{"formula": "Mg6TiO8", "sg": "#225", "case": "carbon incorporated on the oxygen sublattice", "xc": "ML-HSE06 hybrid DFT", "remark": "further charges may be stable", "transition level ε(−/0) measured from the VBM [eV]": 3.25}
{"formula": "interface between Au(001) and Hf-terminated SrHfO3(101)", "xc": "ML-r²SCAN+rVV10 with HSE06 band edges", "φBn [eV]": 3.12}